Estimates for ideal, clean interfaces

## P63/mmc Ti2AlC(0001) on I4/mmm Pr2O2Te(103)
surrogate r2SCAN+rVV10 results
remark: this method failed a lab check: work of separation
work of separation (WoS): 2.15 J/m²